ML estimates for possibly hypothetical materials (not simulated directly)

Within an ML model of a dielectric-dependent hybrid + SOC, β-AlIn0.25Ga0.75O3/β-Al1.25In0.5Ga0.25O3 on β-Al0.5Ga1.5O3(010) (remark: this method failed a lab check) is found to have a valence band offset E_v(first layer) − E_v(second layer) of 0.05 eV.